Learned estimates of DFT results for real and hypothetical materials (not first-principles results):

## KSiNbO5 in C2/c
ML-r2SCAN + SOC results
valence spin splitting coefficient α: 0.000 eV Å

## LiAg3Te2 in P21/c
ML-r2SCAN + SOC results
valence spin splitting coefficient α: 0.000 eV Å

## SrBaS2 in R-3m
ML-r2SCAN + SOC results
valence spin splitting coefficient α: 0.000 eV Å

## Cs2Se2O7 in C2/c
ML-r2SCAN + SOC results
valence spin splitting coefficient α: 0.000 eV Å

## Cs2LiTlSbF12 in P-1
ML-r2SCAN + SOC results
valence spin splitting coefficient α: 0.000 eV Å

## BaSiN2 in Cmce
ML-r2SCAN + SOC results
valence spin splitting coefficient α: 0.000 eV Å

## Sr5Y5Ti2As4N7 in C2
ML-r2SCAN + SOC results
valence spin splitting coefficient α: 0.124 eV Å

## Sr4H2N2O2SRb2 in P21/c
ML-r2SCAN + SOC results
valence spin splitting coefficient α: 0.000 eV Å

## NbTl3Se2S2 in Fmm2
ML-r2SCAN + SOC results
valence spin splitting coefficient α: 0.229 eV Å

## C17H16O5 in P-1
ML-r2SCAN + SOC results
valence spin splitting coefficient α: 0.000 eV Å

## YK2SbO4 in P2/m
ML-r2SCAN + SOC results
valence spin splitting coefficient α: 0.000 eV Å

## CdCs2RbCl5 in Immm
ML-r2SCAN + SOC results
valence spin splitting coefficient α: 0.000 eV Å